Surrogate-model predictions for possibly hypothetical materials (not calculations)

Calculations on the Ge2MoO6 (11-1) surface (C2/c, #15) (from the bulk band edges) with ML-HSE06 yield an E_vac − E_VBM of 6.94 eV.